ML-r2SCAN predicts that the (211) face of CsAs2Cl7 [Pnma] (from the bulk band edges) has an ionization potential of 6.98 eV.
ML-r2SCAN with HSE06 band edges gives YRh2 deposited on diamond(111) (remark: this method failed a lab check) an electron barrier of 4.04 eV.
ML-HSE06 + spin-orbit coupling gives the GaSb–Ga0.9375Al0.0625Sb heterointerface, (001) orientation, at the in-plane lattice constant of AlSb (remark: this method failed a lab check) an electron barrier from the first layer into the second of 0.02 eV.
ML-HSE06 predicts that Sr3Li2Si2 [R3m] has a formation energy of -0.32 eV per atom.
ML-r2SCAN gives the (10-1) face of RuAuLaO4 [P21/m] a surface energy of 0.56 J/m².
ML-r2SCAN+rVV10 gives ML MoTe2 supported on Ni(100) a unrelaxed work of separation of 1.54 J/m².
ML-r2SCAN predicts that TaAgCaO4 [Cmcm] (remark: without LO-TO splitting) has a highest zone-center phonon frequency of 871 cm⁻¹.
ML-r2SCAN+rVV10 with HSE06 band edges predicts that La(0001) (P63/mmc) on AgCuS(100) (Cmcm) (remark: this method failed a lab check) has an electron barrier of 0.32 eV.
ML-r2SCAN gives Bi3AuO6 [P2/m] a predicted band gap of 1.36 eV.
ML-r2SCAN+rVV10 predicts that Ga3SbS6 [Cmce] has a predicted band gap of 2.35 eV.
ML-HSE06 predicts that Si–As–Te–Se glass (10 at.% Si, 35 at.% As, 11 at.% Te and 44 at.% Se) (remark: a learned potential made the glass) has a predicted gap without tail states of 2.11 eV.
ML-r2SCAN+U and HSE06 predicts that W6MnY6Li2O27 [P-1] has a static dielectric constant of 19.1.